BaTe5(10-11) (P-3m1) by ML-RPBE -> adsorption energy of H by RPBE 0.42 eV
InAlAs (In fraction 0.4375)/GaAsP (P fraction 0.125) heterojunction on AlAs0.625Sb0.375(110) by ML-HSE06 with spin–orbit coupling (remark: this method failed a lab check) -> electron barrier from the first layer into the second -0.48 eV
Tl4SnCS6 (P-1), (20-1) surface by ML-r2SCAN+rVV10 -> surface energy 0.26 J/m2
Zr3Rh2Cu (Cmmm) by ML-DFT (r2SCAN) -> bulk modulus 156 GPa
BSBr (P212121) by ML-hybrid DFT (HSE06) -> estimated band gap 4.21 eV
LaNbO4 (C2/c) by ML-hybrid DFT (HSE06) -> estimated band gap 5.37 eV
ThHf6ZrO16 (P-42m) by ML-G0W0 with spin-orbit coupling -> estimated band gap 6.58 eV
melt-quenched amorphous Si0.51Al0.31Y0.18O1.276N0.319 by ML-hybrid DFT (HSE06) (remark: a learned potential made the glass) -> estimated gap with tail states 4.68 eV
SnNi2Au (P63/mmc) by ML-DFT (r2SCAN) -> formation energy -0.04 eV/atom
melt-quenched amorphous (P2O5)0.614(In2O3)0.14(TeO2)0.246 by ML-r2SCAN+rVV10 (remark: a learned potential made the glass) -> Young's modulus 54 GPa
CaRu2Sb2 (I4/mmm), neutral Ru vacancy, Ru-rich by ML-DFT (r2SCAN) -> formation energy 0.05 eV
melt-quenched amorphous (SiO2)0.718(MgO)0.256(Al2O3)0.026 by an ML model of a learned potential -> density 2.37 g/cm³
Tb3V6Cu3Te8S2 (P4/mmm) by ML-DFT (r2SCAN) (remark: 4f levels left out) -> estimated band gap 0.00 eV
BaY2CaO5(0 0 1) (Immm) by ML-DFT (r2SCAN) -> ionization energy 3.87 eV
Y2Pd2O7 (Pnma) by ML-DFT (r2SCAN) -> mean lattice thermal conductivity with one isotope of each element at 300 K by the Boltzmann equation in r2SCAN 9.2 W/(m K)
ScZr2Ge3(0 1 1) (Cmcm) by ML-DFT (r2SCAN) -> work function 4.19 eV